# Properties predicted by machine learning for real and hypothetical materials (not calculations)

ML-r²SCAN run on Ag9F32Li3Ti4 in Pm finished: formation energy from the elements = -2.47 eV/atom
ML-r²SCAN run on TmTi3Mn9 in Fm-3m finished: formation energy from the elements = -0.06 eV/atom
ML-r²SCAN+rVV10 run on CdCl12Sb2 in P1 finished: formation energy from the elements = -1.02 eV/atom
ML-r²SCAN run on Pd5Ru2Ti5 in C2/m finished: formation energy from the elements = -0.57 eV/atom